Estimated by a model fitted to DFT

ML-predicted r2SCAN gives interstitial Ru atoms in charge state +3 in rutile TiO2 an activation energy for migration of 2.19 eV. surrogate r2SCAN gives Mn on interstitial sites, q = +2 in ZnSe (zinc-blende) an energy barrier for diffusion (excluding formation) of 0.54 eV. surrogate HSE06 gives Sc_Si bound to a nearest-neighbour Si vacancy in the -1 charge state in SiC in P63mc (4H) a migration barrier of 4.73 eV. ML-estimated r2SCAN predicts that C(Hf) diffusing via V(Hf) in the -4 charge state in HfO2 in P21/c (monoclinic) has a migration barrier of 3.51 eV.